1. tetragonal Ag1 Al1 S4 Zn2 (space group No. 121), substitutional zirconium impurity at the aluminum site: ML-DFT-HSE06 (remark: further charges may be stable) (+1/0) thermodynamic transition level above the valence band edge 2.38 eV
2. monoclinic B1 O6 Sb3 (space group No. 4), substitutional silicon impurity at the boron site: ML-DFT-HSE06 (remark: further charges may be stable) (+1/0) thermodynamic transition level above the valence band edge 2.59 eV
3. hexagonal Cu1 O2 Sc1 (space group No. 194), hydrogen at an interstitial site: ML-DFT-HSE06 (remark: further charges may be stable) (+1/0) thermodynamic transition level above the valence band edge 1.30 eV
4. La2SnS5 (space group Pbam), interstitial H: ML-DD-RSH-CAM (remark: further charges may be stable) (+1/0) thermodynamic transition level above the valence band edge 0.57 eV
5. cubic Cl6 Pd1 Rb2 (space group No. 225), hydrogen at an interstitial site: ML-DFT-HSE06 (remark: further charges may be stable) (+1/0) thermodynamic transition level above the valence band edge 1.30 eV
6. cubic Ga1 N1 (space group No. 226), gallium antisite on the nitrogen site: ML-r2SCAN with HSE06 band edges (remark: further charges may be stable) (+1/0) thermodynamic transition level above the valence band edge 1.98 eV
7. Pb(SeO3)2 (space group P21/c), interstitial O: ML-DD-RSH-CAM (remark: further charges may be stable) (+1/0) thermodynamic transition level above the valence band edge 2.25 eV
8. monoclinic As3 Cd2 P1 Si2 (space group No. 5), silicon-site vacancy: ML-r2SCAN+rVV10 with HSE06 band edges (remark: further charges may be stable) (+1/0) thermodynamic transition level above the valence band edge 0.44 eV
9. SnGe3O8 (space group Immm), interstitial H: ML-DFT-HSE06 (remark: further charges may be stable) (+1/0) thermodynamic transition level above the valence band edge 3.29 eV
10. CdTe (space group P63mc), Te on Cd's site: ML-DD-RSH-CAM (remark: further charges may be stable) (+1/0) thermodynamic transition level above the valence band edge 0.63 eV
11. Ca2BiVO6 (space group Cmc21), Cr on Bi's site: ML-r2SCAN with HSE06 band edges (remark: further charges may be stable) (+1/0) thermodynamic transition level above the valence band edge 1.72 eV
12. rhombohedral In6 O12 W1 (space group No. 148), substitutional calcium impurity at the indium site: ML-r2SCAN with HSE06 band edges (remark: further charges may be stable) (+1/0) thermodynamic transition level above the valence band edge 0.81 eV